# A fitted model's guesses for real and hypothetical materials

We ran ML-r²SCAN on ReIrB₄ in P6̄m2, no. 187 and found that its intraband plasma frequency is 4.67 eV.

We ran ML-r²SCAN on Er₃FeSi₃ in C2/m, no. 12 and found that its intraband plasma frequency is 1.50 eV.

We ran ML-r²SCAN, from the Fermi surface on Ta₅Zr₃C₄ in Fmmm, no. 69 and found that its mean plasma energy ħω_p is 3.13 eV.

We ran ML-r²SCAN on Ti₄C₂NO in P6₃mc, no. 186 and found that its intraband plasma frequency is 3.63 eV.

We ran ML-r²SCAN+rVV10 on VCu₃P₂ in P4̄m2, no. 115 and found that its intraband plasma frequency is 1.98 eV.

When Mn₃Ga₂Co₁₀Ir₁₅ in P1̄, no. 2 is calculated with ML-r²SCAN, the intraband plasma frequency is 2.84 eV.

When Pt₂RhAs in P4/mmm, no. 123 is calculated with ML-r²SCAN, the intraband plasma frequency is 2.99 eV.

We ran ML-r²SCAN on Zr2TiPdN in P4/mmm and found that its intraband plasma frequency is 3.43 eV.

We ran ML-r²SCAN on NiAsTe in Pmn2₁, no. 31 and found that its intraband plasma frequency is 4.59 eV.

When Ti₄Zn₅Ga in I2₁2₁2₁, no. 24 is calculated with ML-r²SCAN, the intraband plasma frequency is 2.90 eV.

We ran ML-r²SCAN on Sr₃Ga in Pmmm, no. 47 and found that its intraband plasma frequency is 2.10 eV.

We ran ML-r²SCAN on MgTi₄GeCu₂ in P6̄m2, no. 187 and found that its intraband plasma frequency is 2.39 eV.

When Sc3Ta5Al8Pt4 in Pm is calculated with ML-r²SCAN, the intraband plasma frequency is 2.14 eV.

We ran ML-r²SCAN on La₄Hf₈CuP₄Pd₁₂Au₃ in Cmcm, no. 63 and found that its intraband plasma frequency is 2.33 eV.

When Hf₆SnCu in I4/mmm, no. 139 is calculated with ML-r²SCAN, the intraband plasma frequency is 2.89 eV.

When Ti₄Si₃Ge₂B₄ in Pmm2, no. 25 is calculated with ML-r²SCAN, the intraband plasma frequency is 3.50 eV.

We ran ML-r²SCAN on Nb₁₂PtGe₃ in Fm3̄, no. 202 and found that its intraband plasma frequency is 2.65 eV.

We ran ML-r²SCAN on Rh₂TiGa in P4/mmm, no. 123 and found that its intraband plasma frequency is 4.26 eV.

When La₆Ir₃In in P6₃mc, no. 186 is calculated with ML-r²SCAN, from the Fermi surface, the mean plasma energy ħω_p is 1.60 eV.

We ran ML-r²SCAN on CrAg₈ in I4/mmm, no. 139 and found that its intraband plasma frequency is 6.01 eV.

We ran ML-r²SCAN on Mg₂Pd₃Cu in Pmm2, no. 25 and found that its intraband plasma frequency is 5.97 eV.

When Zr₃TiZn₃Pd₂ in Pmm2, no. 25 is calculated with ML-r²SCAN, the intraband plasma frequency is 2.60 eV.

We ran ML-r²SCAN on NiRh₂Pt in I4̄m2, no. 119 and found that its intraband plasma frequency is 5.42 eV.

We ran an ML model of the bands' velocities (r²SCAN, with PBEsol's spin-orbit correction) on Er₃HfNb₂Al₄Mo₉ in I4/mmm, no. 139 and found that its Drude plasma frequency calculated with r2SCAN is 3.16 eV.

We ran ML-r²SCAN+U on Ba₃FeSn₂O₉ in P3̄m1, no. 164 and found that its intraband plasma frequency is 1.26 eV.

When ZrLiGa in Pnma, no. 62 is calculated with ML-r²SCAN, the intraband plasma frequency is 1.59 eV.

When Ca₅RhAu₄ in P4/mmm, no. 123 is calculated with ML-r²SCAN, the intraband plasma frequency is 5.41 eV.

We ran ML-r²SCAN on Zr₄ScTa₃Se₁₂ in P6̄2m, no. 189 and found that its intraband plasma frequency is 1.38 eV.

When Ba₂Au₄ZnSi₃ in P4̄m2, no. 115 is calculated with ML-r²SCAN, the intraband plasma frequency is 4.42 eV.

We ran ML-r²SCAN on UAlSb in F-43m and found that its intraband plasma frequency is 1.55 eV.

When La₆Ru₂Rh in C2/m, no. 12 is calculated with ML-r²SCAN, the intraband plasma frequency is 2.82 eV.

We ran ML-r²SCAN on Tc₅Si₃ in R3̄, no. 148 and found that its intraband plasma frequency is 2.31 eV.